These calculated values have been blurred a little, so none is exact

Q: What does approximate HSE give for the niobium-strontium pair (Nb<sub>Hf</sub>–Sr<sub>Hf</sub>) in monoclinic HfO<sub>2</sub> (remark: the host may rearrange around Nb_Hf–Sr_Hf(+1); the host may rearrange around Sr_Hf(0))?
A: The binding energy of the complex for Nb<sub>Hf</sub><sup>1+</sup> + Sr<sub>Hf</sub><sup>0</sup> → (Nb<sub>Hf</sub>–Sr<sub>Hf</sub>)<sup>1+</sup> (energy cost of separating the pair) is 0.72 eV.